formula & symmetry & functional & average electron effective mass [mₑ] \\
\hline
HgVO4 & Cm, No. 8 & ML-r²SCAN+U & 4.3 \\
NH4CsCl2 & R-3m, No. 166 & ML-r2SCAN & 0.43 \\
BaCaPBr & R3m & ML-r²SCAN+rVV10 & 0.49 \\
Ag2MnSiTe2S2 & Fmm2, No. 42 & ML-r2SCAN & 0.39 \\
KRaAmTeO6 & F-43m, No. 216 & ML-r2SCAN & 3.0 \\
Y2BrF2 & C2/m, No. 12 & ML-r²SCAN+rVV10 & 2.16 \\
NaGe3P3 & Pmc21, No. 26 & ML-r²SCAN+rVV10 & 0.42 \\
RbKCaCl4 & I4mm, No. 107 & ML-r²SCAN+rVV10 & 0.49 \\
Se2Bi2O7 & P21/c & ML-r²SCAN+U & 1.03 \\
Ba3Sc2(PO4)4 & Pna21, No. 33 & ML-r2SCAN & 16.7 \\
Zn2CdTe3 & Cc & ML-r²SCAN+rVV10 & 0.111 \\
V7(PSe4)6 & P-1, No. 2 & ML-r²SCAN+U & 9.7 \\
Li3SrGaSe4 & Pnma, No. 62 & ML-r2SCAN & 0.54 \\
In2Fe2Cl7 & Cm, No. 8 & ML-r²SCAN+U+rVV10 & 21.2 \\
ordered Ba0.5Sr0.5Al2O4 & P-31m, No. 162 & ML-r2SCAN & 0.42 \\
Na2ZnSi2O6 & C2/c, No. 15 & ML-r2SCAN & 0.47 \\
Sr2As7I & P213, No. 198 & ML-r2SCAN & 1.61 \\
Mg2ZrO4 & P2/c, No. 13 & ML-r²SCAN, without spin-orbit coupling, over all directions & 1.24 \\
SrMg12Ti6Mn3O28 & Pm, No. 6 & ML-r²SCAN+U & 8.6 \\
RbBrF2 & C2/m, No. 12 & ML-r²SCAN+rVV10 & 1.45 \\
KLiTlGaF6 & F-43m & ML-r2SCAN & 0.90 \\
AuAl31As31I & R3m, No. 160 & ML-r2SCAN & 0.35 \\
Li2Sc2TiSe6 & C2/m, No. 12 & ML-r2SCAN & 1.14 \\
MgTlAlO4 & Cmcm, No. 63 & ML-r2SCAN & 0.33 \\